Task: estimate the ML-r²SCAN with HSE06's shift result for amorphous Ga15Sb42Ge28Se15 (remark: a learned potential made the glass; this method failed a lab check).
Answer: estimated E_Tauc 0.29 eV

Task: estimate the ML-DFT (r2SCAN) result for Y5CuGa2 in I4/mcm.
Answer: ΔE_f -0.42 eV/atom

Task: estimate the ML-DFT (r2SCAN) result for rhombohedral ordered Sr₀.₅Ca₀.₅MgAu₂ in R-3m.
Answer: plasma energy 5.36 eV

Task: estimate the ML-DFT (r2SCAN) result for tetragonal CuHf₂ in I4/mmm.
Answer: α_V/3 at room temperature 8.3 ppm/K

Q: What does ML-hybrid DFT (HSE06) give for trigonal Ni₂ZnBa₄O₉ in P321?
A: The estimated energy gap is 3.18 eV.

Task: estimate the ML-r²SCAN+rVV10 result for amorphous Mo76Si15W9 oxide (remark: a learned potential made the glass).
Answer: ΔE_f -2.31 eV/atom

Task: estimate the ML-DFT (r2SCAN) result for a dilute Mn solute in W in Pm-3n.
Answer: enthalpy of dissolution of the solute from its elemental form 0.48 eV

Task: estimate the ML-r²SCAN with HSE06's shift result for a-SiO₂-B₂O₃-ZrO₂ (molar ratio 59.8:14.9:25.3) (remark: a learned potential made the glass; this method failed a lab check).
Answer: estimated E_Tauc 5.95 eV